Estimates from a network trained on simulations:

Ag, dilute solid solution of tin by ML-r²SCAN → heat of solution from its element 0.04 eV